{"formula": "a-HfYON (25.3 at.% Hf, 11.9 at.% Y, 51.5 at.% O and 11.3 at.% N)", "xc": "ML-r2SCAN+rVV10", "remark": "a learned potential made the glass", "material density [g/cm³]": 8.25}
{"formula": "amorphous Se43Na40In17 oxide", "xc": "ML-r2SCAN+rVV10", "remark": "a learned potential made the glass", "material density [g/cm³]": 4.14}
{"formula": "amorphous Te53Ga8Se39", "xc": "ML-r2SCAN+rVV10", "remark": "a learned potential made the glass", "material density [g/cm³]": 5.24}
{"formula": "melt-quenched amorphous Si0.76Al0.24O0.807N0.715", "xc": "ML-r2SCAN+rVV10", "remark": "a learned potential made the glass", "material density [g/cm³]": 2.83}